Surrogate-model predictions

TiGe₂N₄ (P2₁/m), Y_N center
functional: ML-r²SCAN with HSE06 band edges
remark: further charges may be stable
(+1/0) CTL above the VBM: 2.4 eV

La₂Si₂O₇(001) [P2₁/c]/Ar(100) [Fm-3m] junction, coincidence cell 2
functional: ML-r²SCAN+rVV10
remark: this method failed a lab check
interfacial work of separation: 0.2 J m⁻²

SrHgMo₂O₈ (I-4)
functional: ML-r²SCAN+rVV10
B0: 86 GPa

HfNi₂Si₂ contact on ZnTe(110)
functional: ML-r2SCAN
interfacial energy per unit area (γ_int): 1.3 J m⁻²

Ag2CoScF7 (Imma), (121) surface, from the bulk band edges
functional: ML-HSE06
ionization energy: 7.1 eV

SrZr(AsO4)2 (P-3)
functional: ML-HSE06
predicted energy gap: 5.8 eV

Zn₆Ag₃O (P2₁/m)
functional: ML-r2SCAN
elastic shear modulus: 30 GPa

amorphous 59.4ZnO–21.9SiO₂–14.6WO₃–4.2Al₂O₃ (mol%)
functional: ML-r²SCAN with HSE06's shift
remark: a learned potential made the glass; this method failed a lab check
predicted optical band gap (Tauc): 4.2 eV

FeRh₃Bi₈ (Cm)
functional: ML-r²SCAN+rVV10
elastic shear modulus: 28 GPa

Sr8H2P (C2/m)
functional: ML-r²SCAN+rVV10
formation energy from the elements: -0.4 eV per atom

Ta₃Ti₅GeO₁₈ (Cm)
functional: ML-r²SCAN+U and HSE06
low-frequency dielectric constant: 37

Ba₂SnGeAu₄Se₈ (11-20) (P-6)
functional: ML-r²SCAN+rVV10
ionization energy: 5.1 eV

Mg (Fm-3m), dilute Ba impurity
functional: ML-r2SCAN
solution energy relative to the elemental solute: 1.5 eV

Sc₃Bi₂Te (I4/m)
functional: ML-r2SCAN
B0: 63 GPa

LiMoBr6 (P1)
functional: ML-r²SCAN+U+rVV10
CBM effective mass: 1.8 mₑ

Cu2ZrF8 (I212121)
functional: ML-r2SCAN
CBM effective mass: 18 mₑ

GdY₇Ni₁₆Sn₈ (P-1)
functional: ML-r2SCAN
remark: without LO-TO splitting
highest Γ-point phonon frequency: 233 cm⁻¹

P₀.₇La₀.₃O₂.₂ on an InGaP₂ substrate
functional: ML-r²SCAN with hybrid band edges
remark: a learned potential made the glass; this method failed a lab check
electron barrier height: 3.9 eV

Na₃AgO₂(112) [Ibam]/SiO₂(10-10) [P3₂21] junction
functional: ML-r²SCAN+rVV10
remark: this method failed a lab check
interfacial work of separation: 2.6 J m⁻²

Ce₂ThO₆ (Immm), temperature: 300
functional: ML-r2SCAN
Tr(κL)/3 of the isotopically pure material at 300 K (BTE, r2SCAN functional): 9 W m⁻¹ K⁻¹

Ti₈H₈SeS₇Br₈ (Cm)
functional: ML-r²SCAN+rVV10
hole eff. mass: 2.1 mₑ

Sr4Ti2Si3O14 (Pm), (10-1) surface, from the bulk band edges
functional: ML-r2SCAN
ionization energy: 6.6 eV

Na2MgZn3F12 (R-3m)
functional: ML-r2SCAN
formation energy from the elements: -2.6 eV per atom

Co₅₅Ta₂₃P₁₂Si₁₀ amorphous alloy
functional: ML-r2SCAN
remark: a learned potential made the glass; the modulus is about 15% above a fully relaxed glass's
elastic modulus (E): 191 GPa